At the ML-HSE06 level, S₆₀Ga₃₁Mg₉ glass (remark: a learned potential made the glass) shows an estimated band gap excluding tail states of 3.26 eV.
At the ML-HSE06 level, SiO₂-Ta₂O₅-Li₂O glass (molar ratio 63:28.1:8.9) (remark: a learned potential made the glass) shows an estimated bandgap energy with band tails included of 5.01 eV.
At the ML-r²SCAN level, amorphous Al58Si42 oxynitride with 15% N (remark: a learned potential made the glass) shows an estimated bandgap energy with band tails included of 3.67 eV.
At the ML-r²SCAN level, Ta₂O₅-Al₂O₃-SiO₂ glass (molar ratio 39.7:32.8:27.6) (remark: a learned potential made the glass) shows an estimated bandgap energy with band tails included of 3.76 eV.
According to ML-HSE06, Se₆₇As₂₅Sc₈ glass (remark: a learned potential made the glass) has an estimated band gap excluding tail states of 2.16 eV.
According to ML-HSE06, amorphous As46Sb12Si10Te32 (remark: a learned potential made the glass) has an estimated band gap excluding tail states of 1.46 eV.
According to ML-HSE06, amorphous As11Ga10Se79 (remark: a learned potential made the glass) has an estimated band gap excluding tail states of 1.94 eV.
At the ML-r²SCAN level, La₂O₃-SiO₂-Al₂O₃-Ta₂O₅ glass (molar ratio 41.5:46.2:6.9:5.4) (remark: a learned potential made the glass) shows an estimated bandgap energy with band tails included of 4.37 eV.
At the ML-r²SCAN+D3 level, amorphous Sb16As3Te81 (remark: a learned potential made the glass) shows an estimated band gap excluding tail states of 0.85 eV.
At the ML-HSE06 level, amorphous As87Ta13 oxynitride with 28% N (remark: a learned potential made the glass) shows an estimated bandgap energy with band tails included of 3.13 eV.
At the ML-r²SCAN level, amorphous Al50Sr35Si15 oxide (remark: a learned potential made the glass) shows an estimated bandgap energy with band tails included of 3.99 eV.
According to ML-HSE06, amorphous Ga61Mg3Te36 (remark: a learned potential made the glass) has an estimated band gap excluding tail states of 1.68 eV.
At the ML-HSE06 level, SiO₂-Al₂O₃-SrO glass (molar ratio 75.4:14.3:10.3) (remark: a learned potential made the glass) shows an estimated bandgap energy with band tails included of 5.71 eV.
At the ML-r²SCAN+D3 level, As₄₂Te₃₂S₁₄Si₁₂ glass (remark: a learned potential made the glass) shows an estimated band gap excluding tail states of 1.33 eV.
At the ML-HSE06 level, Se₄₀Ge₃₇Sb₁₅Al₈ glass (remark: a learned potential made the glass) shows an estimated band gap excluding tail states of 1.65 eV.
At the ML-HSE06 level, amorphous Al57Se43 oxynitride with 39% N (remark: a learned potential made the glass) shows an estimated bandgap energy with band tails included of 3.43 eV.